compound, theory, valence-band offset (film minus the substrate) [eV]
cubic K2Te(111) deposited on InSe(0001) (P63/mmc), ML-r2SCAN+rVV10 with HSE06 band edges, 1.11
orthorhombic Ca3VN3(001) deposited on tetragonal Ga2AsP(112) [zincblende (110)], ML-r2SCAN+rVV10 with HSE06 band edges, -0.48